Output of a DFT surrogate for possibly hypothetical materials (not first-principles results)

We ran ML-r2SCAN+rVV10 on a pair of Li_Zn and Zn_Li antisite defects in tetragonal AlLiTe4Zn2 (I-42m, tetragonal) (charge: 0) and found that its energy to exchange two nearby atoms is 0.34 eV.